compound, space group, case, method, remark, result
lutetium beryllium rhenium oxide Lu₂BeRe₂O₁₁, C2/c, native oxygen interstitial (Oᵢ), ML-DD-RSH-CAM, further charges may be stable, E(+/0) - E_VBM 2.5 eV
ScCoTeS6, P-31c, -, ML-r2SCAN+U, without LO-TO splitting, highest phonon wavenumber at q = 0 (without LO–TO splitting) 387 cm⁻¹
stack with W oxide between amorphous SiO₂ and amorphous HfO₂ at a coverage of 10.9×10¹⁴ cations/cm², -, -, ML-DFT (r2SCAN), a learned potential made the glass; this method failed a lab check; the HfO2 is largely crystalline, threshold-voltage change (ΔVTH) -0.22 V
Fm-3m KI(100) on Fd-3m ScNi2(111), -, -, ML-r2SCAN+rVV10, this method failed a lab check, ideal work of separation (W_sep) 0.8 J/m2
"InN/AlAs₀.₅₆₂₅P₀.₄₃₇₅ heterojunction, pseudomorphic on GaAs(001)", -, -, ML-HSE06 + SOC, this method failed a lab check, valence band offset Ev(InN) − Ev(AlAs₀.₅₆₂₅P₀.₄₃₇₅) 0.6 eV
ZrGeTe₄, Cmc2₁, "phosphorus-for-tellurium substitution (PTe), growth conditions giving the lowest defect formation energy", ML-r2SCAN+rVV10 with HSE06 band edges, further charges may be stable, defect formation energy E^f for a mid-gap Fermi level 0.5 eV
amorphous Ta69Al31 oxide, -, -, ML-r2SCAN+rVV10, a learned potential made the glass, formation energy per atom -3.1 eV/atom
intermetallic Zr₂MnIr, P4/mmm, -, ML-DFT (r2SCAN), -, E_f -0.5 eV/atom